Learned estimates of DFT results for real and hypothetical materials (not calculations).

1. BaO$_{12}$Pd$_{2}$SrTe$_{2}$ (P$\bar{1}$): ML-r2SCAN ⟨ħω_LO⟩ 41 meV
2. AgBi$_{5}$Se$_{8}$ (R3m): ML-r2SCAN+rVV10 lattice vibrational free energy at 600 K -244 meV/atom
3. Au$_{2}$CuIr (P4/mmm): ML-r2SCAN ε$_{1}$ at 633 nm -11
4. Ba$_{2}$O$_{3}$S$_{3}$Ti$_{2}$ (Cmcm): ML-r2SCAN cohesion energy 5.8 eV per atom
5. L10 NbIr (110)/tetragonal BaTiO$_{3}$ (110) interface: ML-r2SCAN+rVV10 with HSE06 band edges (remark: this method failed a lab check) Schottky barrier Φ$_{p}$ 3.2 eV
6. B$_{2}$BaSe$_{4}$ (Cccm): ML-r2SCAN+rVV10 11 component of the elastic stiffness tensor in Voigt notation 98 GPa
7. Mn$_{2}$Rh$_{6}$Si (Fm$\bar{3}$m): ML-r2SCAN reflectivity at the dip 56 %
8. O$_{32}$SiSr$_{16}$V$_{7}$ (P$\bar{1}$): ML-r2SCAN+U lattice vibrational free energy at 1000 K -258 meV/atom
9. Ba$_{2}$CuGe$_{2}$O$_{7}$ (P$\bar{4}$2$_{1}$m): ML-r2SCAN and HSE06 absolute value of the hydrostatic piezoelectric modulus d$_{h}$ 0.0 pC/N
10. AsCuO$_{6}$Sb (P3$_{1}$): ML-r2SCAN+U and HSE06 maximum piezoelectric strain constant in shear 5 pC/N
11. DyNaSe$_{2}$ (R$\bar{3}$m): ML-r2SCAN+rVV10 shifted to the HSE06 gap ordinary-ray index of refraction at a wavelength of 589 nm 2.6
12. cesium hexafluoroiodate(V) (R$\bar{3}$m): ML-r2SCAN+rVV10 shifted to the HSE06 gap photon energy at which the direct absorption coefficient reaches 10 μm⁻¹ 5.1 eV